LiZn2AlSe4 (space group I-4)
functional: ML-r2SCAN+rVV10
tensile modulus: 64 GPa

LiAl2TiW2O6 (space group C2221, orthorhombic)
functional: ML-r²SCAN
tensile modulus: 277 GPa

LaBiPt (space group P4/nmm, tetragonal)
functional: ML-r²SCAN
tensile modulus: 81 GPa

BGSe (BaGa4Se7) (space group Pmn21, orthorhombic)
functional: ML-r²SCAN
tensile modulus: 39.1 GPa

In2AlTe (space group P4/nmm, tetragonal)
functional: ML-r2SCAN+rVV10
tensile modulus: 34.1 GPa

Ag2Mg3Al2Te2Se5 (space group P-3m1, trigonal)
functional: ML-r²SCAN
tensile modulus: 53 GPa

FeAl2Rh3O9 (space group P63/mmc, hexagonal)
functional: ML-r²SCAN
tensile modulus: 268 GPa

Ag2ZnAlS4 (space group I-4)
functional: ML-r2SCAN+rVV10
tensile modulus: 41.0 GPa